Estimates for ideal, clean interfaces

In(110)/Si(100) by surrogate r2SCAN+rVV10 (remark: this method failed a lab check: work of separation) => work of separation 1.39 J/m2
Al(100)/Pd13Te3(100) by surrogate r2SCAN+rVV10 => work of separation 3.92 J/m2
KLaTe2(0001)/Na3Sb(0001) by surrogate r2SCAN+rVV10 => work of separation 0.56 J/m2
PdAs2(100)/cubic CdSe(100) by surrogate r2SCAN+rVV10 (remark: this method failed a lab check: work of separation) => work of separation 0.76 J/m2
Fm-3m HoN(100) on Cmc21 Mg2PN3(100) by surrogate r2SCAN+rVV10 => work of separation 1 J/m2
In(101)–WSi-terminated W5Si3-type W5Si3(110) interface by surrogate r2SCAN+rVV10 (remark: this method has passed no lab check, and failed one on pairs that react) => work of separation 2.55 J/m2
Fe(111)/Mg(10-11) by surrogate r2SCAN+rVV10 => work of separation 2.51 J/m2
Os(0001)–olivine-type BeAl2O4(101) interface by surrogate r2SCAN+rVV10 (remark: this method failed a lab check: a work of adhesion's change between two substrates) => work of separation 1.39 J/m2
Ag(111)/LaGa2(10-12) by surrogate r2SCAN+rVV10 => work of separation 1.75 J/m2
Au(100)/RbLuS2(0001) by surrogate r2SCAN+rVV10 (remark: this method failed a lab check: work of separation) => work of separation 0.43 J/m2
Ta(110)/PdGe(011) by surrogate r2SCAN+rVV10 => work of separation 3.46 J/m2
IrGe4(0001)/RbErO2(0001) by surrogate r2SCAN+rVV10 (remark: this method failed a lab check: work of separation) => work of separation 0.46 J/m2